Machine-learning estimates, not calculations

P6422 TaSi2(10-11) on I4/mmm In(001)
functional: ML-estimated r²SCAN+rVV10
work of separation: 1.71 J/m²

K2SnCl6 (110) [Fm-3m] with an IrF3 (10-14) [R-3c] overlayer
functional: ML-estimated r²SCAN+rVV10
work of separation: 1.2 J/m²

Be (0001)/4H-structured SiC (10−10) interface
functional: ML-estimated r²SCAN+rVV10
remark: this method failed its lab check
work of separation: 2.69 J/m²

Co2B (110) [I4/mcm] with a Ta5Si3 (110) [I4/mcm] overlayer
functional: ML-estimated r²SCAN+rVV10
work of separation: 5 J/m²